Task: estimate the ML-r2SCAN+rVV10 result for C12H12Pa4O4Zn (space group P-1).
Answer: hole density of states mass 6.2 m_e

Q: What does ML-r2SCAN+rVV10 give for KNbH2Cl8 (space group P-1)?
A: The hole density of states mass is 8.4 m_e.

Task: estimate the ML-r2SCAN+U result for Ba6Hf4VCu4O18 (space group I4/mmm).
Answer: hole density of states mass 6.3 m_e

Q: What does ML-r2SCAN+rVV10 give for TlNaGeCl6 (space group P312)?
A: The hole density of states mass is 1.30 m_e.